Machine-learning estimates, not calculations

formula & theory & remark & work of separation [J m-2] \\
\hline
I41/amd Sn(110) on F-43m AlSb(111)B & estimated r2SCAN+rVV10 & this method failed a lab check: work of separation & 1 \\